Machine-learning estimates (not simulated directly)

[ML-r²SCAN+rVV10] CsPbVSe4 (Pnma, orthorhombic) (remark: without LO-TO splitting): highest zone-center phonon = 396 cm-1
[ML-DFT-r2SCAN] barium orthogermanate (I4/mmm, tetragonal) (remark: without LO-TO splitting): highest zone-center phonon = 544 cm-1
[ML-r²SCAN+rVV10] ZnGaSnAs3 (C2221) (remark: without LO-TO splitting): highest zone-center phonon = 263 cm-1
[ML-DFT-r2SCAN] BaLa(SeO3)2Cl (Cmc21) (remark: without LO-TO splitting): highest zone-center phonon = 831 cm-1
[ML-DFT-r2SCAN] BeCN2 (Pca2_1, orthorhombic) (remark: without LO-TO splitting): highest zone-center phonon = 1809 cm-1
[ML-DFT-r2SCAN] RbNaLu2MgTi5O15 (P-4, tetragonal) (remark: without LO-TO splitting): highest zone-center phonon = 856 cm-1
[ML-r²SCAN0] KBi3F10 (Fm-3m, cubic) (remark: without LO-TO splitting): highest zone-center phonon = 472 cm-1
[ML-r²SCAN+rVV10] Y12SnSi4S28 (P1, triclinic) (remark: without LO-TO splitting): highest zone-center phonon = 566 cm-1
[ML-r²SCAN+U] Fe7Sc(PO4)8 (P1, triclinic) (remark: without LO-TO splitting): highest zone-center phonon = 1231 cm-1
[ML-HSE06+D3] ZnHgTe3Se2 (P4/mbm, tetragonal) (remark: without LO-TO splitting): highest zone-center phonon = 224 cm-1
[ML-DFT-r2SCAN] NaLiSb2S4 (C2, monoclinic) (remark: without LO-TO splitting): highest zone-center phonon = 334 cm-1
[ML-DFT-r2SCAN] Y11In3W4 (Fm-3m, cubic) (remark: without LO-TO splitting): highest zone-center phonon = 214 cm-1
[ML-r²SCANh] Ga4MnO8 (C2/m, monoclinic) (remark: without LO-TO splitting): highest zone-center phonon = 796 cm-1
[ML-DFT-r2SCAN] ErCu3Te15PSe (Amm2, orthorhombic) (remark: without LO-TO splitting): highest zone-center phonon = 277 cm-1
[ML-r²SCAN+rVV10] InAlSeS2 (C2/m, monoclinic) (remark: without LO-TO splitting): highest zone-center phonon = 454 cm-1
[ML-DFT-r2SCAN] K2In(HPO3)2Cl (P-3m1, trigonal) (remark: without LO-TO splitting): highest zone-center phonon = 2635 cm-1
[ML-r²SCAN+U] Nd2FeZrO6 (P2_1/c, monoclinic) (remark: without LO-TO splitting): highest zone-center phonon = 665 cm-1
[ML-HSEsol] potassium lanthanum sulfide (R-3m, rhombohedral) (remark: without LO-TO splitting): highest zone-center phonon = 254 cm-1
[ML-DFT-r2SCAN] Y3Bi5O12 (Pmn21) (remark: without LO-TO splitting): highest zone-center phonon = 643 cm-1
[ML-DFT-r2SCAN] Cs4(OCN)Cl3 (I4mm, tetragonal) (remark: without LO-TO splitting): highest zone-center phonon = 1919 cm-1
[ML-r²SCAN+U] Hf2TaV3O14 (P2_1, monoclinic) (remark: without LO-TO splitting): highest zone-center phonon = 1046 cm-1
[ML-r²SCAN+U] LaCrIrO6 (P-31c, trigonal) (remark: without LO-TO splitting): highest zone-center phonon = 708 cm-1
[ML-DFT-r2SCAN] RhAlGe (P4/nmm, tetragonal) (remark: without LO-TO splitting): highest zone-center phonon = 321 cm-1
[ML-r²SCAN+rVV10] SrSe3 (P-42_1m, tetragonal) (remark: without LO-TO splitting): highest zone-center phonon = 252 cm-1
[ML-r²SCANh] calcium metatantalate (Pnma, orthorhombic) (remark: without LO-TO splitting): highest zone-center phonon = 928 cm-1
[ML-DFT-r2SCAN] Rb3V(PO4)2 (P-62m, hexagonal) (remark: without LO-TO splitting): highest zone-center phonon = 1143 cm-1
[ML-r²SCAN+rVV10] Cs2MgSe2 (Ibam, orthorhombic) (remark: without LO-TO splitting): highest zone-center phonon = 309 cm-1
[ML-DFT-r2SCAN] Ca3RhN3 (Cmcm, orthorhombic) (remark: without LO-TO splitting): highest zone-center phonon = 710 cm-1
[ML-r²SCAN+U] NdFeO3 (P63cm) (remark: without LO-TO splitting): highest zone-center phonon = 691 cm-1
[ML-r²SCAN+U+rVV10] LiVF4 (P2_1/c, monoclinic) (remark: without LO-TO splitting): highest zone-center phonon = 630 cm-1
[ML-r²SCAN+U+rVV10] MnCrS2O10 (P4/n, tetragonal) (remark: without LO-TO splitting): highest zone-center phonon = 1206 cm-1
[ML-r²SCAN+rVV10] Ag6NbVSe8 (P-4m2) (remark: without LO-TO splitting): highest zone-center phonon = 318 cm-1